Compound	Symmetry	System	Functional	Remark	Result
NaNdCdTe₃	Pc, monoclinic	Na-on-Nd antisite, at the allowed chemical potentials that minimize its formation energy	ML-r2SCAN+rVV10 with HSE06 band edges	further charges may be stable	midgap formation energy 0.3 eV
Na₅Nd₄Si₄O₁₆I	I4̄, tetragonal	Ga-for-Si substitution, at the allowed chemical potentials that minimize its formation energy	ML-r2SCAN with HSE06 band edges	further charges may be stable	midgap formation energy 0.0 eV
Ba₂GeTe₂Se₂	P2₁/m, monoclinic	Zn-for-Ge substitution, at the allowed chemical potentials that minimize its formation energy	ML-r2SCAN+rVV10 with HSE06 band edges	further charges may be stable	midgap formation energy 0.9 eV
CaTaO₃	Pm3̄m, cubic	Ag-for-Ca substitution, at the allowed chemical potentials that minimize its formation energy	ML-r2SCAN with HSE06 band edges	further charges may be stable	midgap formation energy 0.4 eV
HoP₅O₁₄	C2/c, monoclinic	native O interstitial	an ML model of the study of a defect (r2SCAN, against HSE06's band edges)	further charges may be stable	defect formation enthalpy at mid-gap EF under the growth conditions most favourable to the defect 1.8 eV
Ca₂ZrO₄	Pbam, orthorhombic	Ca-on-Zr antisite, at the allowed chemical potentials that minimize its formation energy	ML-r2SCAN with HSE06 band edges	further charges may be stable	midgap formation energy -0.1 eV
LiCu₂NbS₄	I4̄, tetragonal	S vacancy, at the allowed chemical potentials that minimize its formation energy	ML-r2SCAN+rVV10 with HSE06 band edges	further charges may be stable	midgap formation energy 3.2 eV
KCrS2	R-3m	Cl on S's site, in the growth that favours it most	ML-r2SCAN with HSE06 band edges	further charges may be stable	midgap formation energy 0.9 eV
BaZnSb₂O₅	Pnma, orthorhombic	Mg-for-Zn substitution, at the allowed chemical potentials that minimize its formation energy	ML-r2SCAN with HSE06 band edges	further charges may be stable	midgap formation energy 0.2 eV
lithium hexafluorophosphate	R3̄, rhombohedral	F vacancy, at the allowed chemical potentials that minimize its formation energy	ML-r2SCAN with HSE06 band edges	further charges may be stable	midgap formation energy 1.2 eV
Cu₃SnO₅	P2₁, monoclinic	O vacancy, at the allowed chemical potentials that minimize its formation energy	ML-r2SCAN with HSE06 band edges	further charges may be stable	midgap formation energy 0.9 eV
monoclinic ScBiO₃	-	H at an interstitial site, at the allowed chemical potentials that minimize its formation energy	ML-r2SCAN with HSE06 band edges	further charges may be stable	midgap formation energy 0.4 eV
YSc3Se6	P21/m	Zr on Y's site, in the growth that favours it most	ML-r2SCAN with HSE06 band edges	further charges may be stable	midgap formation energy -0.1 eV
YZnGdO₄	Pnma, orthorhombic	H at an interstitial site	an ML model of the study of a defect (r2SCAN, against HSE06's band edges)	further charges may be stable	defect formation enthalpy at mid-gap EF under the growth conditions most favourable to the defect 0.6 eV
CaGe2O5	P-1	Sb on Ge's site, in the growth that favours it most	ML-r2SCAN with HSE06 band edges	further charges may be stable	midgap formation energy -0.2 eV
Ag₂CdSiTeSe₃	Cm, monoclinic	Sr-for-Ag substitution, at the allowed chemical potentials that minimize its formation energy	ML-r2SCAN+rVV10 with HSE06 band edges	further charges may be stable	midgap formation energy 1.4 eV